FeGeSi30 (P1), interstitial Cl
functional: an ML model of the study of a defect (r2SCAN, against HSE06's band edges)
remark: further charges may be stable
defect formation energy (DFE) with EF at the center of the band gap, under defect-favoring growth conditions: 2.88 eV

WBi6O12 (R-3, No. 148)
functional: ML-DFT-r2SCAN
remark: without LO-TO splitting
ω_max(Γ): 797 cm-1

YHf15Ge16 (Cm, No. 8)
functional: ML-DFT-r2SCAN
shear modulus: 67 GPa

ZnCaTeS (P3m1, No. 156), (11-20) slab
functional: ML-DFT-r2SCAN
ionization potential (IP): 4.99 eV

PtSi2O6 (C2/c, No. 15)
functional: ML-DFT-HSE06
predicted bandgap energy: 3.60 eV

CoP4O12 (Cc, No. 9)
functional: ML-DFT-r2SCAN
bulk modulus: 34.7 GPa

WTe2O7 (Pmn2_1, No. 31), (010) slab, from the bulk band edges
functional: ML-DFT-r2SCAN
ionization potential (IP): 8.24 eV

Ra2BeSiAu4S8 (P1, No. 1), Si vacancy (VSi), Δμ at the growth limit of lowest defect ΔHf
functional: ML-r2SCAN+rVV10 with HSE06 band edges
remark: further charges may be stable
formation energy for EF in the middle of the band gap: 1.55 eV

Rh4BaB4 (I4/m, No. 87)
functional: ML-DFT-r2SCAN
plasma frequency ωp: 3.19 eV

orthorhombic Ni2Ge(001) on cubic In2O3(110)
functional: ML-r2SCAN+rVV10
remark: this method failed a lab check
work of separation: 2.06 J/m2

K2Th2TlInBr12 (P21)
functional: ML-DFT-r2SCAN
bulk modulus: 11.6 GPa

AgCl4 (P1)
functional: ML-DFT-HSE06
predicted bandgap energy: 1.92 eV

RbCuSbF6 (P-1), interstitial Cu
functional: ML-r2SCAN with HSE06 band edges
remark: further charges may be stable
E(0/1-) - E_VBM: 3.41 eV

MnInP2O8 (P-1, No. 2), (001) slab
functional: ML-r2SCAN+U
surface energy γ: 0.65 J/m2

elemental phosphorus (P) (P-1, No. 2), substitutional O (OP), Δμ at the growth limit of lowest defect ΔHf
functional: ML-r2SCAN+rVV10 with HSE06 band edges
remark: further charges may be stable
formation energy for EF in the middle of the band gap: 1.82 eV

Mo4Y2O15 (P2_1/c, No. 14), In-for-Mo substitution (InMo)
functional: ML-r2SCAN with HSE06 band edges
remark: further charges may be stable
E(0/1-) - E_VBM: 2.53 eV